ZrZnF6 (P2/c, no. 13), one zinc and one zirconium atom with their lattice sites swapped, charge: 0; ML-r2SCAN+rVV10; defect formation energy E_form of a closely spaced antisite pair 1.28 eV
orthorhombic Sb2Se3(100)/rock-salt MgO(100) heterointerface, lattice match 2; ML-r2SCAN+rVV10 with HSE06 band edges; VBO (Sb2Se3 relative to MgO) 1.02 eV
amorphous SiO2/HfO2 interface modified by an oxide layer of 75 at.% W and 25 at.% Ti on a cation basis; ML-r2SCAN meta-GGA (remark: a learned potential made the glass; this method failed a lab check; the HfO2 is largely crystalline); V_t shift -0.191 V
Ho4ZnCd (F-43m, no. 216); ML-r2SCAN meta-GGA; plasma frequency ω_p 1.59 eV